Calculated results with some random noise added

Crystal, System, Theory, Remark, Result
tungsten (W), W-vacancy-assisted migration of W-site Pd, approximate r²SCAN, -, energy barrier for three-dimensional migration 1.99 eV
monoclinic hafnium oxide, (Al_Hf–Sr_Hf) defect complex, approximate HSE, the host may rearrange around Al_Hf–Sr_Hf(-1), (−/3−) thermodynamic transition level above the valence band edge 2.49 eV